Estimates, from a fitted model

For each compound: ML-estimated band gap [eV]; ML-estimated volume per atom [Å³]; ML-estimated compression modulus [GPa]; ML-estimated thermal conductivity k [W/m·K]; ML-estimated highest zone-center phonon frequency [cm^-1]
BaTb3Sc3Se4O10, 2.34 16.65 90 1.83 660
SrMnP2O7 (space group #57), 5.57 12.62 65 1.85 1200
BaMgZnN2, 2.05 16.07 82 2.58 610
Cu0.55Li0.012Ag0.388InTe2, 0.92 31.0 39.0 1.55 210
Sr3Ir2S7, 1.10 22.1 69 2.06 380
Mn(NCO)2, 4.59 13.02 47.5 3.68 2200
BaCdSnO4, 3.12 14.79 118 2.70 660
In4(P2Te6)3, 0.92 31.1 24.0 0.87 410